Machine-learning estimates, not calculations

## monoclinic HfO2, interstitial N with a single Te atom replacing O as its nearest neighbour
ML-predicted HSE06 results
binding energy for all-neutral constituents: 0.65 eV